Estimates, from a fitted model

Columns: ML-estimated band gap [eV]; ML-estimated room-temperature thermal conductivity [W/m·K]
Cu1 F1 I1 Sr1 is 3.48 1.12
EuCl is 1.59 1.91
Li1 Mn1 O8 S2 is 3.03 2.67
Cs3 Na1 Se8 Sn3 is 2.13 0.428
CS13.92Se0.08 is 3.05 1.62
Hg1 I4 Rb2 is 2.88 0.424
B6 Pd1 Si1 is 1.71 24.9
Br4 Na6 O1 is 4.36 1.22
PSI is 2.31 2.05
Sr₀.₀₄Ba₀.₉₆Bi₂NiO₅ is 2.07 1.33
RbCd(PO2)3 is 4.94 1.60
MnSb2C2N2 is 2.00 3.82
Rb₁.₈Cs₀.₂TeI₆ is 1.41 0.448
Eu1 K1 O4 Si1 is 3.36 4.01
Br6 Cu3 Hf1 S2 is 2.14 0.93
Cr1 O3 Sb1 is 1.98 3.18
RbNdHgS3 is 2.96 0.84
Hg2SiO4 is 3.30 2.37
PbPS2.98O0.02 is 2.56 0.77
Sc₀.₄₇Os₀.₅₃F₃.₃ is 2.13 2.13
HfS₁.₈Te₀.₂ is 1.11 3.51
Cu2 Ge1 K2 S4 is 2.51 1.19
Mn0.1Sr2.9GdP3O12 is 5.68 1.93
Rh0.94Ir0.06TaO4 is 2.09 8.1
InAs₀.₉₇₇Bi₀.₀₂₃ is 0.34 12.6
Bi2AgO5 is 1.28 1.74
Ag2O4Tl2Zr is 2.28 0.98
Al1 K1 Se6 Sn2 is 2.05 0.67
cubic Li₂Ni₀.₈₅Co₀.₁₅Sn₃S₈ (Fd3̄m, cubic) is 1.24 1.28
Pt2 S3 Tl1 is 1.20 3.48
Sb₀.₇₈Bi₀.₂₂SI is 1.72 0.72
K1 O6 Pr1 Se2 is 4.63 1.37